Machine-learning estimates for possibly hypothetical materials (not simulated directly).

## Cr<sub>12</sub>GaB<sub>5</sub> (chromium gallium boride) in #71
ML-r2SCAN meta-GGA results
worst-axis ρ<sub>0λ</sub>: 60 ×10⁻¹⁶ Ω m²

## Co<sub>5</sub>Nb<sub>4</sub>Rh<sub>8</sub>Ru<sub>2</sub>Zr in #123
ML-r2SCAN meta-GGA results
worst-axis ρ<sub>0λ</sub>: 24.1 ×10⁻¹⁶ Ω m²

## V<sub>2</sub>RhGe (vanadium rhodium germanide) in #40
ML-r2SCAN meta-GGA results
worst-axis ρ<sub>0λ</sub>: 19.5 ×10⁻¹⁶ Ω m²

## BTe<sub>2</sub>Y<sub>5</sub> in #55
ML-r²SCAN+rVV10 results
worst-axis ρ<sub>0λ</sub>: 57 ×10⁻¹⁶ Ω m²

## C<sub>4</sub>Cu<sub>6</sub>GeThTi in #99
ML-r2SCAN meta-GGA results
worst-axis ρ<sub>0λ</sub>: 39.6 ×10⁻¹⁶ Ω m²

## La-Sn-Pt compound La<sub>4</sub>SnPt<sub>2</sub> in #21
ML-r2SCAN meta-GGA results
worst-axis ρ<sub>0λ</sub>: 53 ×10⁻¹⁶ Ω m²

## Ti-V-Fe compound Ti<sub>2</sub>VFe in #123
ML-r2SCAN meta-GGA results
worst-axis ρ<sub>0λ</sub>: 23.1 ×10⁻¹⁶ Ω m²

## Sr<sub>3</sub>Cr<sub>4</sub>As<sub>4</sub> (strontium chromium arsenide) in #47
ML-r2SCAN meta-GGA results
worst-axis ρ<sub>0λ</sub>: 213 ×10⁻¹⁶ Ω m²